Formula & Symmetry & Theory & Result \\
\hline
NaVO2 & C2/m, #12 & ML-HSE & clamped-ion dielectric permittivity ε(∞) 4.02 \\
Na7Au9S8 & C2 & ML-r²SCAN & clamped-ion permittivity ε∞ computed with the r2SCAN functional 5.38 \\